# Predictions of a model fitted to DFT for real and hypothetical materials

compound  symmetry  system  functional  remark  result
Zn(0001) contact to ML TiS3  -  -  ML-r2SCAN+rVV10 with HSE06 band edges  this method failed a lab check  n-SBH 0.2 eV
In0.125Al0.875N/In0.375Ga0.625N on GaN(0001)  -  -  ML-HSE06 + SOC  this method failed a lab check  CBO (In0.375Ga0.625N relative to In0.125Al0.875N) -1.5 eV
GeBiSb2  R-3m  -  ML-r2SCAN+rVV10  -  formation energy per atom 0.1 eV atom⁻¹
InxGa1−xAs (x = 0.5625)/InxAl1−xAs (x = 0.125) heterostructure, coherently strained to (001)-oriented GaP0.5Sb0.5  -  -  ML-HSE06 + SOC  this method failed a lab check  CBO (In0.125Al0.875As relative to In0.5625Ga0.4375As) 0.7 eV
C3H9N9O2  P21  -  ML-DFT-HSE06  without LO-TO splitting  ω_max(Γ) 3560 1/cm
RuW2Se4  P-1  Ru vacancy  ML-DFT-HSE06  further charges may be stable  (0/−) acceptor level above the valence band 0.6 eV
orthorhombic Sr3CaIn10Ga3Pd2  Immm  -  ML-DFT-r2SCAN  -  unscreened plasma frequency 3.7 eV
hexagonal Sc4Zr5  P6/mmm  -  ML-DFT-r2SCAN  -  predicted Eg 0.0 eV
Au(Zr) alloy at 650 K  -  -  ML-DFT-r2SCAN  -  intergranular segregation free energy -0.2 eV
YMnInSe3  Amm2  -  ML-DFT-HSE06  -  high-frequency dielectric constant 7.7
orthorhombic In4BiIrO10  Cmcm  -  ML-r2SCAN and HSE06  -  high-frequency dielectric constant 6.0
orthorhombic Sr2Si(100) grown on orthorhombic CaSc2O4(100)  -  -  ML-r2SCAN+rVV10 with HSE06 band edges  -  VBO (Sr2Si relative to CaSc2O4) 3.7 eV
cubic Mg2Sn(110) grown on orthorhombic LiC(101)  -  -  ML-r2SCAN+rVV10 with HSE06 band edges  -  VBO (Mg2Sn relative to LiC) 4.1 eV
orthorhombic TlSn2Br5  Pna21  -  ML-r2SCAN+rVV10  -  effective hole mass 1.6 m₀
2L-Bi2Te2S  -  -  ML-r2SCAN+rVV10  this method failed a lab check  W_sep 0.29 J/m^2
orthorhombic Fr4BrCl3  Cmmm  -  ML-r2SCAN+rVV10  -  conduction-band effective mass 0.4 m₀